Machine-learning estimates for real and hypothetical materials (not first-principles results):

| Formula | Functional | Remark | Conduction offset (film less substrate) [eV] |
|---|---|---|---|
| P42/mnm ZnF2(110) on P4/nmm TmOI(001) | ML-r2SCAN+rVV10 with HSE06 band edges | 4f levels left out | -1.5 |
| cubic SrTiO3(100)/cubic SrTiO3(110), fit 4 | ML-r2SCAN+rVV10 with HSE06 band edges | - | 0.2 |
| Fm-3m Na2S(111) on F-43m ScAuSn(110), fit 3 | ML-r2SCAN+rVV10 with HSE06 band edges | - | 0.3 |
| orthorhombic Ag3PS4(110)/orthorhombic CoAsS(100), fit 2 | ML-r2SCAN+rVV10 with HSE06 band edges | - | 0.4 |
| InSe(0001) [P63/mmc]/orthorhombic BaBr2(100) | ML-r2SCAN+rVV10 with HSE06 band edges | - | -2.2 |
| P63/mmc MoSe2(0001) on Fd-3m MgSc2S4(110) | ML-r2SCAN+rVV10 with HSE06 band edges | - | 0.0 |
| orthorhombic MoO3(100)/hexagonal ZnO(11-20) | ML-r2SCAN+rVV10 with HSE06 band edges | - | -1.5 |
| spinel Co3O4(100)/tetragonal ScVO4(100) | ML-r2SCAN+rVV10 with HSE06 band edges | - | 0.3 |
| Pnma LaInO3(001) on I41/amd ZrSiO4(110) | ML-r2SCAN+rVV10 with HSE06 band edges | - | -1.1 |
| C2/c GdNbO4(110) on F-43m AlP(110) | ML-r2SCAN+rVV10 with HSE06 band edges | 4f levels left out | 0.6 |
| Cmcm CaPtO3(010) on F-43m InP(110) | ML-r2SCAN+rVV10 with HSE06 band edges | - | 1.1 |
| tetragonal ZnGeAs2(110)/cubic CsF(100) | ML-r2SCAN+rVV10 with HSE06 band edges | - | -4.1 |
| cubic Si(100)/cubic BeSe(100), fit 2 | ML-r2SCAN+rVV10 with HSE06 band edges | - | -0.9 |
| rhombohedral Al2O3(01-12)/rhombohedral SnSb2Te4(0001) | ML-r2SCAN+rVV10 with HSE06 band edges | - | 4.8 |
| trigonal Si3N4(10-10)/orthorhombic Cs2S3(010), fit 2 | ML-r2SCAN+rVV10 with HSE06 band edges | - | 2.9 |
| cubic InSb(110)/tetragonal ZnSnP2(110) | ML-r2SCAN+rVV10 with HSE06 band edges | - | -1.1 |
| zinc-blende ZnTe(110)/tetragonal CuGaSe2(101) | ML-r2SCAN+rVV10 with HSE06 band edges | - | 0.8 |
| tetragonal SrMoO4(101)/orthorhombic BiInO3(010) | ML-r2SCAN+rVV10 with HSE06 band edges | - | -0.1 |
| Cmce P(010) on F-43m GaAs(111)B | ML-r2SCAN+rVV10 with HSE06 band edges | - | -1.0 |
| rock-salt CdO(100)/orthorhombic Sc2S3(001) | ML-r2SCAN+rVV10 with HSE06 band edges | - | -2.0 |
| cubic TiCoSb(110)/tetragonal CuGaSe2(101), fit 2 | ML-r2SCAN+rVV10 with HSE06 band edges | - | 0.2 |
| monoclinic ZnAs2(100)/rock-salt LiI(100) | ML-r2SCAN+rVV10 with HSE06 band edges | - | -2.4 |
| Fm-3m NiO(100) on P3121 AlAsO4(01-12) | ML-r2SCAN+rVV10 with HSE06 band edges | - | 0.8 |
| cubic InAs(110)/scheelite-type SrZnF4(001) | ML-r2SCAN+rVV10 with HSE06 band edges | - | -2.1 |
| I4/m XeIF7(110) on Ia-3 B2O3(100), fit 2 | ML-r2SCAN+rVV10 with HSE06 band edges | - | -3.5 |
| monoclinic ScNbO4(110)/trigonal SnS2(0001) | ML-r2SCAN+rVV10 with HSE06 band edges | - | 2.2 |
| monoclinic ScAl3N4(010) [wurtzite (11-20)]/trigonal SrSb2O6(10-12) | ML-r2SCAN+rVV10 with HSE06 band edges | - | 2.3 |
| tetragonal Ba2PbO4(001)/Ca2PH(10-14) [R-3m] | ML-r2SCAN+rVV10 with HSE06 band edges | - | -1.9 |
| rhombohedral Sb2Te3(0001)/trigonal La2O2S(0001) | ML-r2SCAN+rVV10 with HSE06 band edges | - | -3.0 |
| R-3m KPrO2(0001) on Cmc21 SrBi2Ta2O9(100) | ML-r2SCAN+rVV10 with HSE06 band edges | 4f levels left out | 3.8 |
| cubic CuI(100)/orthorhombic BiInO3(100) | ML-r2SCAN+rVV10 with HSE06 band edges | - | 0.8 |
| rhombohedral Cs2O(0001)/trigonal CaMg2Bi2(0001) | ML-r2SCAN+rVV10 with HSE06 band edges | - | 1.8 |